{"compound": "Cs2K2OsO4", "space_group": "I-42m, no. 121", "method": "ML-HSE06 with spin-orbit coupling", "predicted electronic band gap [eV]": 2.3}
{"compound": "Zr5Al2C3", "space_group": "R-3m, no. 166", "method": "ML-revTPSS", "compression modulus [GPa]": 144}
{"compound": "3C-SiC (001)–ErSb interface", "method": "ML-r2SCAN", "interface energy [J/m^2]": 2.2}
{"compound": "TlCrP2O7", "space_group": "P21/c", "system": "(012) surface, from the bulk band edges", "method": "ML-HSE06", "E_vac − E_VBM [eV]": 7.9}
{"compound": "interface of K0.5Na0.5Ta0.75Nb0.25O3 with KTaO3 grown on CaZrO3(001)", "method": "an ML model of a dielectric-dependent hybrid + spin-orbit coupling", "remark": "this method failed a lab check", "VBO (K0.5Na0.5Ta0.75Nb0.25O3 − KTaO3) [eV]": 0.1}
{"compound": "inverse spinel LiAl5O8", "method": "ML-r2SCANh", "static dielectric constant": 9}
{"compound": "KGaBiSb3", "space_group": "Pnma, no. 62", "method": "ML-r2SCAN and r2SCAN+rVV10", "optical dielectric constant": 15}
{"compound": "melt-quenched amorphous Al0.63Zn0.37Ox", "method": "ML-r2SCAN with HSE06's shift", "remark": "a learned potential made the glass; this method failed a lab check", "predicted optical band gap (Tauc) [eV]": 3.9}
{"compound": "CaCuScTe3 (100)", "space_group": "Pnma, no. 62", "method": "ML-r2SCAN+rVV10", "E_vac − E_VBM [eV]": 4.7}
{"compound": "La2Sn5 on diamond(001)", "method": "ML-r2SCAN with HSE06 band edges", "remark": "this method failed a lab check", "electron injection barrier [eV]": 4.5}
{"compound": "Sc5Hf3Ni8", "space_group": "Pm-3m", "system": "(110) surface", "method": "ML-r2SCAN", "γ_surf [J/m^2]": 1.6}
{"compound": "RbTmS2 (10-11) on CuGaSe2 (101)", "method": "ML-r2SCAN+rVV10 with HSE06 band edges", "remark": "4f levels left out", "VBO (RbTmS2 − CuGaSe2) [eV]": -0.9}